At the ML model of the study of a defect (r2SCAN+rVV10, against HSE06's band edges) level, the hydrogen interstitial (H_i) in ordered LiTa0.5Nb0.5O2 in Amm2 (remark: further charges may be stable) shows a mid-gap defect formation energy in the most favourable chemical-potential limit of 2.8 eV.
According to ML-DFT (r2SCAN), Al6Mg4O12S in I-43m has a ΔE_f of -3.1 eV atom⁻¹.